Estimates for ideal, clean interfaces

ML-predicted r2SCAN+rVV10 gives bcc Li(110)/tetragonal Ba2PbO4(001) (remark: this method failed a lab check: work of separation) a work of interfacial separation of 1.69 J m⁻².
ML-predicted r2SCAN+rVV10 predicts that C15 YRh2(111)/anti-ThCr2Si2-type Gd2BiO2(001) has a work of interfacial separation of 2.81 J m⁻².
ML-predicted r2SCAN+rVV10 predicts that cubic TiRu(110)/monoclinic Ta6S(10-1) has a work of interfacial separation of 4.06 J m⁻².
ML-predicted r2SCAN+rVV10 gives P6/mmm YSi2(10-11) on P63/mmc NiAs(10-11) a work of interfacial separation of 2.21 J m⁻².
ML-predicted r2SCAN+rVV10 predicts that Mo(110) deposited on niobium monoxide-structured NbO(110) (remark: this method has passed no lab check, and failed one on pairs that react) has a work of separation (WoS) of 3.64 J m⁻².
ML-predicted r2SCAN+rVV10 predicts that tetragonal Mn2Au(001)/hexagonal CdS(10-10) (remark: this method failed a lab check: work of separation) has a work of interfacial separation of 1.42 J m⁻².
ML-predicted r2SCAN+rVV10 predicts that P63/mmc Lu(10-11) on P63/mcm Zr5Al3C(10-11) has a work of interfacial separation of 3.02 J m⁻².
ML-predicted r2SCAN+rVV10 predicts that orthorhombic SrCaGe(001)/tetragonal CdAs2(100) has a work of interfacial separation of 1.8 J m⁻².
ML-predicted r2SCAN+rVV10 predicts that P41212 Ti5Si4(100) on Fm-3m Na2O(111) (remark: this method failed a lab check: work of separation) has a work of interfacial separation of 1.57 J m⁻².
ML-predicted r2SCAN+rVV10 gives cubic SrTl(100)/NaCl-type LiH(100) (remark: this method failed a lab check: work of separation) a work of interfacial separation of 0.5 J m⁻².
ML-predicted r2SCAN+rVV10 gives Pm-3m YAg(110) on R-3m RbErS2(0001) (remark: this method failed a lab check: work of separation) a work of interfacial separation of 0.26 J m⁻².
ML-predicted r2SCAN+rVV10 predicts that MAX-phase Ti2AlN(0001)/cubic TaIr3(110) has a work of interfacial separation of 5.97 J m⁻².
ML-predicted r2SCAN+rVV10 predicts that rock-salt InTe(111)/chalcopyrite AgAlTe2(110) (remark: this method failed a lab check: work of separation) has a work of interfacial separation of 0.53 J m⁻².
ML-predicted r2SCAN+rVV10 predicts that α-Pt2Si(101)/tetragonal Tb2O2Te(102) (remark: this method failed a lab check: work of separation) has a work of interfacial separation of 1.38 J m⁻².
ML-predicted r2SCAN+rVV10 gives orthorhombic Sr2PdO3(001)/tetragonal Ga2Te5(121) a work of interfacial separation of 0.63 J m⁻².
ML-predicted r2SCAN+rVV10 gives Pm-3m SrTl(111) on P3121 GaAsO4(0001) (remark: this method failed a lab check: work of separation) a work of interfacial separation of 2.49 J m⁻².
ML-predicted r2SCAN+rVV10 predicts that tetragonal Mo2B(001)/cubic SrTl(110) has a work of interfacial separation of 2.29 J m⁻².
ML-predicted r2SCAN+rVV10 gives cubic RuAl(100)/hexagonal GaN(10-10) (remark: this method failed a lab check: work of separation) a work of interfacial separation of 3.04 J m⁻².
ML-predicted r2SCAN+rVV10 predicts that tetragonal Nb4O5(100)/cubic Ar(100) (remark: this method failed a lab check: work of separation) has a work of interfacial separation of 0.35 J m⁻².
ML-predicted r2SCAN+rVV10 predicts that La(111) deposited on rock salt-structured CaO(001) (remark: this method failed a lab check: a work of adhesion's change between two substrates) has a work of separation (WoS) of 0.84 J m⁻².
ML-predicted r2SCAN+rVV10 predicts that cubic LaH2(111)/hexagonal Zn(0001) has a work of interfacial separation of 1.46 J m⁻².
ML-predicted r2SCAN+rVV10 gives MAX-phase Ti2GaN(10-10)/B2 ErMg(110) a work of interfacial separation of 1.96 J m⁻².
ML-predicted r2SCAN+rVV10 gives chalcopyrite CuInTe2(110)/cubic PbTe(110) a work of interfacial separation of 0.71 J m⁻².
ML-predicted r2SCAN+rVV10 gives tetragonal SrNb4O6(001)/cubic MgSe2(100) (remark: this method failed a lab check: work of separation) a work of interfacial separation of 1.03 J m⁻².